- film of ScRh on BAs(001): ML-r²SCAN with HSE06 band edges (remark: this method failed a lab check) electron Schottky barrier 1.10 eV
- barium magnesium titanium oxide Ba2MgTiO5 (Ima2), (110) surface, from the bulk band edges: ML-r²SCAN+U E_vac − E_VBM 4.05 eV
- (001)-oriented Ce2LuON3 surface (Cmcm): ML-r2SCAN meta-GGA E_vac − E_VBM 4.04 eV
- Hf3Pd intermetallic (Immm): ML-r2SCAN meta-GGA compression modulus 129 GPa
- MgIn2S4 (Cm): ML-HSE06 hybrid DFT predicted band gap Eg 1.91 eV
- AgNbO3/NaNb0.75Sb0.25O3 on a (001) Ba0.5Pb0.5TiO3 substrate: an ML model of a dielectric-dependent hybrid with spin–orbit coupling (remark: this method failed a lab check) valence band offset of the first layer with respect to the second layer 0.89 eV
- La2Si2Sn2Ge4O17 (P-4), point defect V_Ge, defect formation energy minimized over growth conditions: ML-r²SCAN with HSE06 band edges (remark: further charges may be stable) formation energy for EF in the middle of the band gap 2.73 eV
- GaAs0.4375Sb0.5625/AlAs0.8125Sb0.1875 on a (001) InP substrate: ML-HSE06 with spin–orbit coupling (remark: this method failed a lab check) valence band offset of the first layer with respect to the second layer 0.70 eV